Surrogate-model predictions

estimated r2SCAN+rVV10 gives delafossite PtCoO2(0001) deposited on cubic RhSi(111) a W_sep of 5.1 J/m².

estimated r2SCAN+rVV10 predicts that cubic AlAs(110) deposited on 2H-AgAlO2(10-10) has a W_sep of 1.1 J/m².